Learned estimates of DFT results (not calculations)

When AlSi<sub>2</sub>Ni<sub>6</sub>Ag<sub>3</sub> (space group P1) is calculated with ML-r²SCAN, the plasma frequency is 3.98 eV.

We ran ML-r²SCAN on 6H-Ba<sub>3</sub>ZnRu<sub>2</sub>O<sub>9</sub> and found that its E<sub>form</sub> is -2.15 eV per atom.

When Cu on Ga's site in Cu3Ga3Te4Se2 (space group C2) (in the growth that favours it most) is calculated with ML-r²SCAN+rVV10 with HSE06 band edges (remark: further charges may be stable), the defect formation energy at mid-gap is 0.10 eV.

When the (201) surface of Zn8Cd8Te3Se12S (space group C2) is calculated with ML-r²SCAN, the surface energy per unit area is 0.39 J/m2.

We ran ML-r²SCAN on Cu<sub>3</sub>PSe<sub>3</sub>S (space group Pmn2<sub>1</sub>) and found that its shear modulus G is 32.7 GPa.

We ran ML-r²SCAN on paired In-on-Ni and Ni-on-In antisites in LaNiIn (space group P-62m) (charge: 0) and found that its antisite pair formation energy (nearby sites) is 1.16 eV.

We ran ML-r²SCAN with HSE06 band edges on a Ti atom occupying a Ta lattice site in Mg<sub>2</sub>TaN<sub>3</sub> (space group C2/m) (remark: further charges may be stable) and found that its ε(0/1-) − E<sub>v</sub> is 0.00 eV.

When the TiS<sub>2</sub>/monolayer WSe<sub>2</sub> junction is calculated with ML-r²SCAN+rVV10, the unrelaxed work of separation W<sub>sep</sub> is 0.31 J/m2.

We ran ML-r²SCAN on Rb<sub>3</sub>Cr(CN)<sub>6</sub> (space group P-31m) (remark: without LO-TO splitting) and found that its highest optical phonon frequency at Γ is 2282 cm-1.

When a W atom occupying a Nb lattice site in double perovskite barium indium niobate is calculated with ML-r²SCAN with HSE06 band edges (remark: further charges may be stable), the ε(0/1-) − E<sub>v</sub> is 4.45 eV.

We ran ML-BEEF-vdW on BaReHg<sub>3</sub>Si<sub>4</sub> (space group P-3m1) and found that its estimated band-gap energy is 0.00 eV.

We ran ML-HSE06 on SnIn4Ga5 (space group C2) and found that its estimated band-gap energy is 0.00 eV.

When a (0001)-oriented surface of BaSb<sub>2</sub>O<sub>6</sub> (barium antimonate) (space group P-31m) is calculated with ML-r²SCAN+rVV10, the surface energy per unit area is 0.98 J/m2.

We ran ML-r²SCAN on Ir on AlN(10-10) and found that its interface energy is 3.04 J/m2.

We ran ML-HSE06 on Ge<sub>2</sub>RuO<sub>6</sub>(110) surface (space group C2/c) (from the bulk band edges) and found that its ionisation energy is 7.27 eV.

When a dilute solid solution of rhodium in Mn (manganese) (space group Im-3m) is calculated with ML-r²SCAN, the heat of solution with respect to the pure elemental solute is -0.89 eV.